Estimates, from a fitted model

Table. ML-estimated bulk modulus [GPa].
monoclinic Ba3CoSnO6 (space group No. 15) | 100
La2Te2I3Br | 26.8
MgSc2O4 | 166
SrAs6 | 31.7
CsGaSiO4 | 46.7
Fe2O | 129
cubic CuNi6Ir (space group No. 221) | 203
CuTi4 | 114
CeNi2Cu2 (space group I4/mmm) | 105
Cr2TiO8 | 44.0
LaGe12Os4 | 145
CrGe2 | 118
P0.8V0.2O2 | 33.4
chromic arsenate | 93
CrGa6Ni6 | 159
LiZnF3 | 79
O0.4Cd0.6 | 89
Ge2N | 67
Cs2CuF4 | 27.1
Zr0.3Hf0.7Ge | 136
Sc3Mn2Ni6 | 126
LiPtF3 | 68
Ca4Mn3O10 | 166
BaFe2Ru9 | 191